Values estimated by a neural network for real and hypothetical materials.

ML-r2SCAN+U predicts that monoclinic Li<sub>5</sub>AlCr<sub>2</sub>F<sub>14</sub> (space group Cc) has an estimated V(∂E<sub>g</sub>^dir/∂V) of -1.18 eV.

ML-r2SCAN gives SrLu2Se4 (space group Fd-3m) an estimated V(∂E<sub>g</sub>^dir/∂V) of 1.68 eV.